Neural-network predictions for materials that may not exist:

Calculations on the (11-1) surface of Mo3Ga3Ge2As [C2] with ML-r²SCAN+rVV10 yield a surface energy of 1.86 J/m². Calculations on amorphous Ga12As13Te75 with ML-r²SCAN+D3 (remark: a learned potential made the glass) yield a formation energy of 0.00 eV/atom. With ML-r²SCAN, averaged at 300 K, over all directions, we obtain for Ru$_{2}$O$_{5}$ [C2/m] a mean hole mass of 1.78 mₑ. With ML-HSE06+SOC, we obtain for the junction between SiGe (Ge content 81.25%) and InGaAs (In content 87.5%) on Si$_{0.375}$Ge$_{0.625}$(001) (remark: this method failed a lab check) an electron barrier from the first layer into the second of -0.61 eV. Calculations on Si0.25Ge0.75/Si0.75Ge0.25 on Ge(001) with ML-HSE06+SOC (remark: this method failed a lab check) yield an electron barrier from the first layer into the second of -0.50 eV. With ML-r²SCAN and r²SCAN+rVV10, we obtain for Sc$_{3}$InSe$_{6}$ [C2/c] an electronic permittivity of 9.0. With ML-r²SCAN+rVV10, we obtain for the NaKTe(100) surface [P4/nmm] a surface energy of 0.38 J/m². Calculations on ScTaCo$_{2}$P$_{2}$ [I$\bar{4}$2d] with ML-r²SCAN yield an estimated band gap of 1.15 eV. Calculations on the junction between SiGe (Ge content 87.5%) and Ge on Ge$_{0.875}$Sn$_{0.125}$(001) with ML-HSE06+SOC (remark: this method failed a lab check) yield an electron barrier from the first layer into the second of -0.02 eV. With ML-HSE06, we obtain for an oxygen substitutional on phosphorus in SeP$_{2}$ [Pbam] (remark: further charges may be stable) a transition level above valence band (0/-1) of 0.79 eV. With ML-r²SCAN with HSE06 band edges, we obtain for a missing yttrium atom in Y$_{2}$TiO$_{5}$ [Pnma] (remark: further charges may be stable) a transition level above valence band (0/-1) of 1.41 eV. With ML-r²SCAN+rVV10, we obtain for C32H26N2 [P-1] an estimated band gap of 2.71 eV. Calculations on the wurtzite-type BeO(11$\bar{2}$0)/Ru(0001) interface with ML-r²SCAN+rVV10 with HSE06 band edges yield an electron barrier of 5.32 eV. Calculations on non-crystalline Sr$_{0.5}$Si$_{0.26}$Al$_{0.24}$O$_{x}$N$_{y}$ (N/(N+O) = 0.2) with ML-r²SCAN (remark: a learned potential made the glass) yield a formation energy of -2.75 eV/atom. With ML-HSE06, we obtain for the CsSnCl$_{3}$(010) surface [P2$_{1}$/c] (from the bulk band edges) an ionization potential of 5.96 eV. Calculations on non-crystalline As$_{33}$Ge$_{28}$Se$_{16}$Te$_{23}$ with ML-r²SCAN (remark: a learned potential made the glass) yield a static dielectric constant of 18.3. Calculations on a dilute Zn impurity in Mo with ML-r²SCAN yield a heat of solution from its element of 0.47 eV. With ML-r²SCAN+rVV10, we obtain for a Pd(111) contact to monolayer Bi$_{2}$Se$_{3}$ a unrelaxed work of separation of 1.56 J/m². With ML-r²SCAN, we obtain for MoIr$_{2}$Zn [P4/mmm] an energy of formation of -0.33 eV per atom. With ML-r²SCAN+rVV10, we obtain for TiHfSe$_{4}$ [C2/m] (remark: without LO-TO splitting) a top optical phonon of 273 cm⁻¹. Calculations on Pb$_{8}$O$_{7}$S [Pm] with ML-r²SCAN and r²SCAN+rVV10 yield a static permittivity of 24.0. With ML-r²SCAN, we obtain for the a-SiO$_{2}$/a-HfO$_{2}$ interface with Th–Mg oxide interlayer (cation ratio 75:25) (remark: a learned potential made the glass; this method failed a lab check; the HfO2 is largely crystalline) a threshold shift of -0.387 V. With ML-r²SCAN+rVV10 with HSE06 band edges, we obtain for Cd(0001) on NaF(001) (rock salt structure) an electron barrier of 3.68 eV. Calculations on Sc$_{6}$RuP$_{2}$ [P$\bar{6}$2m] with ML-r²SCAN yield a shear modulus of 50 GPa.